| Compound | Symmetry | Case | Method | Result |
|---|---|---|---|---|
| LiYO$_{2}$ | P2$_{1}$/c | absolute temperature 300 K | ML-r²SCAN | isotopically pure lattice thermal conductivity 6.6 W/(m K) |
| Hf$_{2}$ZrRh$_{3}$ | P4/mmm | - | ML-PBEsol | phonon-limited resistivity at 300 K 25.7 μΩ cm |
| CaLaRh2Al4 | Amm2 | - | ML-r²SCAN | predicted band gap 0.00 eV |
| Zr$_{2}$Cu on top of InAs(100) | - | - | ML-r²SCAN | interface energy -0.84 J/m² |
| MoCrAl$_{3}$Si | R$\bar{3}$m | - | an ML model of the bands' velocities (r2SCAN, with PBEsol's spin-orbit correction) | plasma energy in r2SCAN 2.86 eV |
| CuCo$_{4}$GaS$_{8}$ | F$\bar{4}$3m | - | ML-r2SCAN+rVV10, without spin-orbit coupling, over all directions | mean electron mass 0.85 m_e |
| BiSbTe$_{3}$ | Pnma | (102) facet | ML-r2SCAN+rVV10 | surface energy 0.26 J/m2 |
| P63/mmc BaAgSb(10-12) on Fd-3m C(100) | - | - | ML-r2SCAN+rVV10 with HSE06 band edges | valence offset (film less substrate) 1.32 eV |